{"compound": "As4GeSiZn2", "space_group": "Pc, #7", "system": "interstitial H atom (H(i))", "method": "an ML model of the study of a defect (r²SCAN+rVV10, against HSE06's band edges)", "remark": "further charges may be stable", "formation energy of the defect with the Fermi level at mid-gap, under growth conditions that favour it [eV]": 1.82}
{"compound": "Cl3MgNa", "space_group": "Pnma, #62", "method": "ML-r²SCAN", "K0 [GPa]": 35.2}
{"compound": "ZrZn2/diamond(001) metal-semiconductor junction", "method": "ML-r²SCAN with HSE06 band edges", "remark": "this method failed a lab check", "electron injection barrier [eV]": 4.03}
{"compound": "Mg2O3Zn", "space_group": "Cmc21, #36", "system": "substitutional N on the O site (N(O))", "method": "ML-HSE", "remark": "further charges may be stable", "(+1/0) defect level above the top of the valence band [eV]": 0.77}
{"compound": "CuInNi2", "space_group": "I4/mmm, #139", "method": "ML-r²SCAN", "estimated Eg [eV]": 0.00}
{"compound": "La(111) on HfGeO4(112) (scheelite structure)", "method": "ML-r²SCAN+rVV10", "remark": "this method failed a lab check", "ideal work of separation [J/m^2]": 2.93}
{"compound": "As2NbNi2Sb", "space_group": "Imm2, #44", "system": "(101) face", "method": "ML-r²SCAN+rVV10", "WF [eV]": 4.84}
{"compound": "Nb3Se5", "space_group": "P1, #1", "method": "ML-r²SCAN+D4", "modulus of rigidity (G) [GPa]": 47.1}
{"compound": "amorphous Sr0.5Hf0.5O0.91N0.39 on Ge", "method": "ML-r²SCAN with hybrid band edges", "remark": "a learned potential made the glass; this method failed a lab check", "conduction band offset (CBO, barrier for electrons) [eV]": 1.98}
{"compound": "BaAu2As2", "space_group": "P21/m", "system": "(001) surface", "method": "ML-r²SCAN+rVV10", "WF [eV]": 4.15}
{"compound": "HgSe", "space_group": "P3221, #154", "system": "substitutional Co on the Hg site (Co(Hg))", "method": "ML-r²SCAN+rVV10 with HSE06 band edges", "remark": "further charges may be stable", "acceptor ionization energy (0/-1) [eV]": 1.48}
{"compound": "Ca2LaNaS4", "space_group": "P2/m, #10", "method": "ML-r²SCAN", "modulus of rigidity (G) [GPa]": 33.2}